Estimated by a model fitted to DFT

According to surrogate HSE06, a complex of As in place of one Hf atom and a Zr_Hf substitution in monoclinic HfO2 has a binding energy associated with As_Hf(-1) + Zr_Hf(0) → As_Hf–Zr_Hf(-1) of 0.04 eV.